Within ML-hybrid DFT (HSE06), CaZn₃Pb₄O₁₂ (space group Im3̄, no. 204) is found to have an electronic permittivity of 5.36.